Rough figures, taken from calculations and perturbed at random

formula  symmetry  case  method  remark  result
monoclinic HfO2  -  Zr atom occupying a Hf site beside Sc in place of one Hf atom  approximate HSE06  the host may rearrange around Sc_Hf(+1)  binding energy for E_F pinned at the host's own trapped hole's level 0.12 eV
diamond cubic Si  Fd-3m  first-neighbour pair formed by the Ga_Si substitutional defect and a single Au atom replacing Si  approximate HSE06  -  binding energy (positive if they attract) (Fermi level at mid-gap) 0.44 eV
HfZrO4  Pc  first-neighbour pair formed by an extra H atom between lattice sites and Ta at a site normally held by Hf, an ordered alloy  approximate HSE06  some electrons of Ta_Hf–H_i(-3) may be the host's own  binding energy (positive if they attract) (Ta_Hf(-2) + H_i(-1) → Ta_Hf–H_i(-3)) 0.81 eV
monoclinic ZrO2  -  Nb_Zr-F_i complex  approximate HSE06  Nb_Zr–F_i can rearrange into a lower defect; the host may rearrange around F_i(0); F_i can rearrange into a lower defect  binding energy for all-neutral constituents 2.95 eV
wurtzite GaN  -  O on N's site next to a vacancy of N  approximate HSE06  -  binding energy with pair and constituents neutral 0.84 eV
diamond-cubic Ge  -  C_Ge-P_Ge pair  approximate HSE06  -  reaction energy gain for C_Ge(0) + P_Ge(+1) + e⁻ → C_Ge–P_Ge(0) -0.2 eV
diamond  -  As at a site normally held by C next to Be at a site normally held by C  approximate HSE06  -  fixed-charge binding energy for As_C(+1) + Be_C(0) → As_C–Be_C(+1) 2.6 eV
4H-SiC  P63mc  As_Si-S_C complex  approximate HSE06  -  binding energy of the neutral pair 1.66 eV
corundum (Al2O3)  -  Al vacancy beside an Y atom occupying an Al site  approximate HSE06  Y_Al–v_Al can rearrange into a lower defect; v_Al can rearrange into a lower defect  E_B (neutral) 0.74 eV
β-Ga2O3  C2/m  interstitial O next to interstitial O  approximate HSE06  O_i–O_i(-4) may not be converged  binding energy of the -4 complex -0.09 eV
hexagonal La2O3  P-3m1  Al_La-V_O pair  approximate HSE06  -  E_B (neutral) 0.12 eV
wurtzite AlN  P63mc  H_i-N_i pair  approximate HSE06  -  binding energy (positive if they attract) (H_i(+1) + N_i(+1) → H_i–N_i(+2)) -0.25 eV
zinc-blende GaAs  -  Be_Ga-V_Ga pair  approximate HSE06  Be_Ga–v_Ga can rearrange into a lower defect; v_Ga can rearrange into a lower defect  pair binding energy (Be_Ga(-1) + v_Ga(-3) → Be_Ga–v_Ga(-4)) -1.02 eV
crystalline InGaZnO4, with Ga and Zn ordered in rows  -  W on the In sublattice directly beside N at a site normally held by O  approximate HSE06  -  binding energy of the pair in charge state +2 1.1 eV
α-quartz SiO2  -  substitutional Mg on the Si site next to one F atom in place of a host O atom  approximate HSE06  the host may rearrange around F_O–Mg_Si(+1); the host may rearrange around Mg_Si(0)  fixed-charge binding energy for F_O(+1) + Mg_Si(0) → F_O–Mg_Si(+1) 1.95 eV
wurtzite ZnO  -  1NN complex of one H atom in an interstitial position with a single Sn atom replacing Zn  approximate HSE06  -  binding energy of the neutral pair 0.99 eV
cubic Y2O3  Ia-3  Hf on Y's site next to Zr on Y's site  approximate HSE06  -  binding energy (positive if they attract) (Fermi level at the host's own trapped hole's level) -0.39 eV